Estimated by a model fitted to DFT

| formula | case | method | binding energy (positive if they attract) (between neutral defects) [eV] |
|---|---|---|---|
| monoclinic HfO2 | Li interstitial and one F atom in an interstitial position on neighbouring sites | ML-HSE06 | 4.83 |